Surrogate-model predictions

A nearest-neighbor pair of S at an O site and Cd on the Hf site in monoclinic HfO2 was studied in ML-predicted HSE06 (remark: shallow levels aren't counted), where its transition level above valence band (+4/+2) equals 1.36 eV.